Within ML-r²SCAN, hexagonal Sr₂IrAl₃ (P6₃/mmc) is found to have a resistivity times mean free path along best axis of 17.2 ×10⁻¹⁶ Ω m².
Within ML-r²SCAN, tetragonal Ca₂Rh₃PtGe₄ (P4̄m2) is found to have a resistivity times mean free path along best axis of 11.7 ×10⁻¹⁶ Ω m².
Within ML-r²SCAN, Fe2In3 (P-4c2) is found to have a resistivity times mean free path along best axis of 52.1 ×10⁻¹⁶ Ω m².
tetragonal NdV₂Si₂ (I4/mmm) was studied in ML-r²SCAN, where its resistivity times mean free path along best axis equals 19.1 ×10⁻¹⁶ Ω m².
Within ML-r2SCAN+rVV10, tetragonal PuGe₂Te₄ (I4/m) is found to have a resistivity times mean free path along best axis of 35.9 ×10⁻¹⁶ Ω m².
Within ML-r²SCAN, trigonal Ti₃Pd₂₀W (P3̄m1) is found to have a resistivity times mean free path along best axis of 17.4 ×10⁻¹⁶ Ω m².
Within ML-r²SCAN, monoclinic BaPaCuHf₂Si (Cm) is found to have a resistivity times mean free path along best axis of 17.2 ×10⁻¹⁶ Ω m².
Within ML-r²SCAN, La4Sc8Si4Sn2Bi3 (Cmmm) is found to have a resistivity times mean free path along best axis of 34.6 ×10⁻¹⁶ Ω m².
tetragonal Th₄Ti₃₅VN₄₀ (I4/m) was studied in ML-r²SCAN, where its resistivity times mean free path along best axis equals 12.3 ×10⁻¹⁶ Ω m².
LaNi2Sn2 (P4/nmm) was studied in ML-r²SCAN, where its resistivity times mean free path along best axis equals 11.4 ×10⁻¹⁶ Ω m².
hexagonal Zr₆WGa₂ (P6̄2m) was studied in ML-r²SCAN, where its resistivity times mean free path along best axis equals 12.5 ×10⁻¹⁶ Ω m².
orthorhombic ThCo₄Ga (Cccm) was studied in ML-r²SCAN, where its resistivity times mean free path along best axis equals 14.7 ×10⁻¹⁶ Ω m².
Within ML-r²SCAN, rhombohedral Zr₂Ge₂As₂PPd₂ (R3) is found to have a resistivity times mean free path along best axis of 19.7 ×10⁻¹⁶ Ω m².
monoclinic Fe₃Co₄Zn (Pm) was studied in ML-r²SCAN, where its resistivity times mean free path along best axis equals 9.1 ×10⁻¹⁶ Ω m².
monoclinic Co₂Ni₅Pt₂ (C2) was studied in ML-r²SCAN, where its resistivity times mean free path along best axis equals 8.1 ×10⁻¹⁶ Ω m².
Within ML-r²SCAN, monoclinic Ba₈RuAu₂Sn (P2/m) is found to have a resistivity times mean free path along best axis of 46.9 ×10⁻¹⁶ Ω m².